Surrogate-model predictions

Fm-3m TiN(100) on Fm-3m K2SnCl6(111) was studied in ML-predicted r2SCAN+rVV10 (remark: this method failed a lab check: work of separation), where its work of separation equals 0.6 J/m².
Within ML-predicted r2SCAN+rVV10, SmSI(0001) [R-3m] covered by ScPt(110) [Pm-3m] (remark: this method failed a lab check: work of separation) is found to have a work of separation of 0.6 J/m².